Calculated results with some random noise added

crystal & space group & case & functional & remark & result \\
\hline
fluorite-type CoSi2 & - & Ti_Co bound to a nearest-neighbour Co vacancy & approximate r2SCAN & - & migration barrier (in all three dimensions) 3.07 eV \\
Si2N2O & - & In in interstitial configuration [+1], orthorhombic & approximate r2SCAN & - & energy barrier for diffusion (excluding formation) (along [0 0 1]) 0.5 eV \\
InP & - & interstitially diffusing Mg in the +2 charge state, zinc-blende & approximate HSE06 & - & activation energy for migration (in all three dimensions) 0.64 eV \\
rock-salt ZrN & - & O substituting N and migrating via a N vacancy & approximate r2SCAN & - & migration barrier (in all three dimensions) 3.55 eV \\
ZnTe & - & Cr_i with charge 0, zinc-blende, unpaired electrons: 4 & approximate r2SCAN & The search reached its limit of time before it had tried every likely hop, so a lower path is likelier than usual; In r2SCAN, at the highest saddle, a mostly filled level lies 0.15 eV above the host's conduction edge, so with that method's gap the defect may not hold this charge there; The lowest form's or the saddle's largest moves, in the smaller cell and then in HSE06, add up to over 0.8 Å, so HSE06's value is less sure & migration barrier (in all three dimensions) 0.58 eV \\
Au & Fm-3m & Mg migration by the vacancy mechanism, fcc, on Au's site, paired with a vacancy of Au & approximate r2SCAN & - & migration enthalpy (in all three dimensions) 0.33 eV \\
Y3Al5O12 & - & interstitially diffusing Pd with charge +2, garnet & approximate r2SCAN & - & kinetic barrier to long-range diffusion (in all three dimensions) 0.84 eV \\
ZnSe & F-43m & Br on interstitial sites in the -1 charge state, zinc-blende & approximate r2SCAN & - & migration barrier (in all three dimensions) 0.25 eV \\
Ag & - & vacancy-mediated Pt_Ag (V_Ag partner), fcc & approximate r2SCAN & - & migration barrier (in all three dimensions) 1.32 eV \\
NiSi2 & Fm-3m & Mo(Ni) diffusing via V(Ni), fluorite-type & approximate r2SCAN & In r2SCAN the search met a form with two or more host atoms on other elements' sites, 2.7 eV under the path's top; The r2SCAN search in 96 sites also met a path whose top is at only about 2.5 eV & migration enthalpy (in all three dimensions) 2.88 eV \\
Al2O3 & - & interstitial H atoms carrying total charge -1, corundum & approximate r2SCAN & - & migration energy (in all three dimensions) 1.53 eV \\
In2O3 & - & +1 state of diffusing Au interstitials, bixbyite & approximate r2SCAN & - & migration barrier (in all three dimensions) 1.05 eV \\
ZrSiO4 & I41/amd & F_O with a neighbouring V_O carrying total charge +3, zircon-type & approximate HSE06 & The r2SCAN search in 324 sites also met a path whose top is at only about 2.3 eV & activation energy for migration (in all three dimensions) 2.87 eV \\
SiC & P63mc & Zn in interstitial configuration carrying total charge +2, 4H & approximate r2SCAN & - & migration barrier (within the (0 0 1) plane) 0.55 eV \\
zinc-blende GaAs & - & mobile interstitial Hf in the +2 charge state, unpaired electrons: 2 & approximate r2SCAN & The search reached its limit of time before it had tried every likely hop, so a lower path is likelier than usual; If the spin changes on the way, to 0 unpaired electrons, the barrier in r2SCAN could be as low as 0.98 eV; If the spin changes on the way, to 0 unpaired electrons, the barrier in HSE06 could be as low as 1.01 eV & rate-limiting migration barrier (in all three dimensions) 1.3 eV \\
InGaZnO4 & - & +5 state of P atom at an interstitial site, ordered crystalline & approximate r2SCAN & In r2SCAN a form with the displaced host atom further from the guest, or the host further rearranged, lies up to 0.3 eV below the lowest compact form & kinetic barrier to long-range diffusion (along [0 1 0]) 2.42 eV \\
Si & Fd-3m & interstitial iron diffusion, diamond-cubic, charge +1, unpaired electrons: 3 & approximate r2SCAN & The lowest form's or the saddle's largest moves, in the smaller cell and then in HSE06, add up to over 0.8 Å, so HSE06's value is less sure & migration barrier (in all three dimensions) 1 eV \\
HfSiO4 & - & interstitial Co in the 0 charge state, zircon-type, unpaired electrons: 1 & approximate r2SCAN & - & migration barrier (along [0 0 1]) 0.6 eV \\
SnO & P4/nmm & Mg atom at an interstitial site with charge +2, tetragonal & approximate HSE06 & r2SCAN's barrier changed by +0.50 eV from the smaller supercell to the larger, so it may not be converged in the cell's size & migration enthalpy (in all three dimensions) 1.6 eV \\
CdTe & F-43m & Ti in interstitial configuration carrying total charge +1, zinc-blende, unpaired electrons: 3 & approximate r2SCAN & The search reached its limit of time before it had tried every likely hop, so a lower path is likelier than usual & energy barrier for diffusion (excluding formation) (in all three dimensions) 0.42 eV \\
GeO2 & P42/mnm & migration of interstitial Fe, rutile, charge +3, unpaired electrons: 1 & approximate r2SCAN & By the program's test, r2SCAN's top is a crossing of two electronic states, and not a smooth saddle; If the spin changes on the way, to 3 unpaired electrons, the barrier in r2SCAN in the smaller cell could be as low as 1.03 eV; If the spin changes on the way, to 5 unpaired electrons, the barrier in r2SCAN could be as low as 0.42 eV; In HSE06 the form with 5 unpaired electrons is 0.19 eV lower, and its own barrier is 0.32 eV & migration barrier (along [0 0 1]) 1.16 eV \\
Ga2O3 & - & P_int, q = +5, β-phase & approximate r2SCAN & In r2SCAN a form with the displaced host atom further from the guest, or the host further rearranged, lies up to 0.2 eV below the lowest compact form & rate-limiting migration barrier (along [0 1 0]) 2.43 eV \\
Ir & Fm-3m & Mg_Ir + V_Ir complex, fcc & approximate r2SCAN & - & migration barrier (in all three dimensions) 2.46 eV \\
TiO2 & I41/amd & Mg migration by the vacancy mechanism, anatase, on Ti's site, paired with a vacancy of Ti, charge -6 & approximate HSE06 & The guest and the vacancy have formal charges of one sign, so they may repel, and be kept together only by the definition & migration energy (along [0 1 0]) 2.61 eV \\
diamond & - & interstitial Na, q = +1 & approximate r2SCAN & - & migration energy (in all three dimensions) 2 eV \\
bulk hexagonal BN & - & -1 state of Sb in interstitial configuration & approximate HSE06 & The lowest form's or the saddle's largest moves, in the smaller cell and then in HSE06, add up to over 0.8 Å, so HSE06's value is less sure & diffusion barrier (within the (0 0 1) plane) 0.44 eV \\
BAs & F-43m & molybdenum migration by the interstitial mechanism, zinc-blende, charge +1, unpaired electrons: 1 & approximate HSE06 & If the spin changes on the way, to 3 unpaired electrons, the barrier in r2SCAN could be as low as 3.10 eV; If the spin changes on the way, to 3 unpaired electrons, the barrier in HSE06 could be as low as 3.05 eV & rate-limiting migration barrier (in all three dimensions) 3.59 eV \\
ZrO2 & P21/c & mobile interstitial S carrying total charge +2, monoclinic & approximate r2SCAN & - & energy barrier for diffusion (excluding formation) (within the (1 0 0) plane) 2.1 eV \\
Y2O3 & Ia-3 & S_O + V_O complex with charge +2, bixbyite & approximate r2SCAN & - & migration energy (in all three dimensions) 2.94 eV \\
MgO & - & interstitial Al atom in charge state +3, rock-salt & approximate HSE06 & - & migration barrier (in all three dimensions) 1.17 eV \\
zinc-blende AlAs & - & interstitial Ru in charge state 0, unpaired electrons: 2 & approximate r2SCAN & - & long-range migration barrier (in all three dimensions) 1.83 eV \\
YOF & - & diffusing Hf interstitials [+2], rhombohedral, unpaired electrons: 2 & approximate HSE06 & If the spin changes on the way, to 0 unpaired electrons, the barrier in r2SCAN could be as low as 3.91 eV & kinetic barrier to long-range diffusion (within the (0 0 1) plane) 4.27 eV \\